Rough figures, taken from calculations and perturbed at random

{"formula": "α-Al₂O₃", "sg": "R-3c", "case": "Ca-on-Al substitution next to a Cl-on-O substitution", "xc": "approximate HSE", "remark": "Ca_Al–Cl_O(-2) has rearranged away from the named sites; the host may rearrange around Ca_Al–Cl_O(-2); at or just beyond a band edge in HSE06", "charge-state transition level (0/-2) referenced to the VBM [eV]": 8.37}